compound  functional  remark  electron Schottky barrier [eV]
Zn₂SnO₄(010) [spinel (110)] with a cubic NbN(100) overlayer  ML-r2SCAN+rVV10 with HSE06 band edges  this method failed a lab check  0.01
tetragonal ZrO₂(001) with a ScSi(001) overlayer, lattice match 2  ML-r2SCAN+rVV10 with HSE06 band edges  this method failed a lab check  0.94
SrTiO₃(100) with a TiAl₃(112) overlayer  ML-r2SCAN+rVV10 with HSE06 band edges  this method failed a lab check  0.26
ScTaO₄(110) with a MoP(10-10) overlayer, lattice match 2  ML-r2SCAN+rVV10 with HSE06 band edges  this method failed a lab check  2.10
ZnSiO₃(110) with an Ag(100) overlayer, lattice match 3  ML-r2SCAN+rVV10 with HSE06 band edges  this method failed a lab check  1.74
P63/mmc Cd(10-10) on F-43m TiCoSb(110)  ML-r2SCAN+rVV10 with HSE06 band edges  this method failed a lab check  0.65
ScPtSb(110) with a ThIr₅(10-10) overlayer  ML-r2SCAN+rVV10 with HSE06 band edges  this method failed a lab check  0.88
P-31c Ti6O(10-10) on I222 Ag2BaSnS4(100)  ML-r2SCAN+rVV10 with HSE06 band edges  this method failed a lab check  0.68
B₄C(010) with a Ti₂O₃(01-12) overlayer  ML-r2SCAN+rVV10 with HSE06 band edges  this method failed a lab check  2.24
PdP₂O₆(210) with a Ni₂B(110) overlayer  ML-r2SCAN+rVV10 with HSE06 band edges  this method failed a lab check  2.55
Cu₂ZnGeSe₄(001) with a TaC(100) overlayer  ML-r2SCAN+rVV10 with HSE06 band edges  this method failed a lab check  0.03
trigonal La₂O₃(0001) with a WN(0001) overlayer  ML-r2SCAN+rVV10 with HSE06 band edges  this method failed a lab check  1.53
Ba₅Sb₄(001) with a TiSi₂(010) (Fddd) overlayer, lattice match 2  ML-r2SCAN+rVV10 with HSE06 band edges  this method failed a lab check  0.38
InSe(0001) (P-6m2) with a Cr(100) overlayer  ML-r2SCAN+rVV10 with HSE06 band edges  this method failed a lab check  0.71
Ga₂Te₅(101) with a TaB₂(0001) overlayer  ML-r2SCAN+rVV10 with HSE06 band edges  this method failed a lab check  0.73
Ge(100) with a TaN(10-10) (P-62m) overlayer  ML-r2SCAN+rVV10 with HSE06 band edges  this method failed a lab check  0.61